Surrogate-model predictions

Compound & Method & Remark & Work of interfacial separation [J m-2] \\
\hline
hexagonal Co (10$\bar{1}$1)/Ca$_2$Si (100) & ML-r2SCAN+rVV10 & this method failed a lab check: work of separation & 2.1 \\
WC (10$\bar{1}$0)/Co$_2$B (101) & ML-r2SCAN+rVV10 & - & 4.7 \\
YPt$_3$ (100)/YCu$_5$ (10$\bar{1}$0) & ML-r2SCAN+rVV10 & - & 4.3 \\
KBr (110)/monoclinic Ga$_2$O$_3$ (100) & ML-r2SCAN+rVV10 & - & 0.4 \\
Ti$_3$InN (111)/SiC (111)B [F$\bar{4}$3m] & ML-r2SCAN+rVV10 & this method failed a lab check: work of separation & 4.6 \\